# Properties predicted by machine learning for materials that may not exist (not simulated directly)

tetragonal Sr3Ti2O7(001) on monoclinic gallium oxide (100) | ML-r2SCAN+rVV10 (remark: this method failed a lab check) | separation work: 1.1 J/m²
rhombohedral Sb2Te2Se(0001) on cubic indium antimonide (110) | ML-r2SCAN+rVV10 (remark: this method failed a lab check) | separation work: 0.2 J/m²
hexagonal lanthanum fluoride selenide (10-14) on hexagonal barium nickelate (10-10) | ML-r2SCAN+rVV10 (remark: this method failed a lab check) | separation work: 0.8 J/m²
rutile-type ruthenium dioxide (110) on cubic silicon(100), coincidence cell 3 | ML-r2SCAN+rVV10 (remark: this method failed a lab check) | separation work: 3.1 J/m²
Fd-3m C(110) on Cmc21 Rb2S3(110) | ML-r2SCAN+rVV10 (remark: this method failed a lab check) | separation work: 0.8 J/m²
cubic gallium antimonide (100) on cubic barium magnesium tungstate (100) | ML-r2SCAN+rVV10 (remark: this method failed a lab check) | separation work: 1.0 J/m²
gadolinium hexaboride (111) (Pm-3m) on tetragonal tin dioxide (100) | ML-r2SCAN+rVV10 (remark: this method failed a lab check) | separation work: 2.1 J/m²
cubic copper niobium selenide (110) on fcc copper(110), coincidence cell 2 | ML-r2SCAN+rVV10 (remark: this method failed a lab check) | separation work: 1.6 J/m²